| compound | space group | system | theory | lattice thermal conductivity κ_pure of isotopically pure material [W/m·K] |
|---|---|---|---|---|
| Ga7GeAs3S4 | R3m | for T = 300 K | ML-r2SCAN | 14.4 |